Machine-learning estimates, not calculations

Pa-3 PdSb2(100) on P63/mmc La(0001) by ML-estimated r²SCAN+rVV10 → work of separation (WoS) 2.4 J/m²